Machine-learning estimates, not calculations

At the ML-estimated r2SCAN+rVV10 level, a Tl(10-11) [P6_3/mmc]/Mo(110) [Im-3m] stack shows a work of separation of 2.28 J m⁻².
At the ML-estimated r2SCAN+rVV10 level, an Ag(110) [Fm-3m]/Ni2B(110) [I4/mcm] stack shows a work of separation of 2.58 J m⁻².
According to ML-estimated r2SCAN+rVV10, a Co(100) [Fm-3m]/NiGe(011) [Pnma] stack has a work of separation of 3 J m⁻².
According to ML-estimated r2SCAN+rVV10, a Th(111) [Fm-3m]/In(101) [I4/mmm] stack has a work of separation of 2.04 J m⁻².